Values estimated by a neural network:

With ML-r²SCAN and r²SCAN+rVV10, we obtain for TlBiTe2 (thallium bismuth ditelluride) in I4/mcm, No. 140 a low-frequency dielectric constant of 76.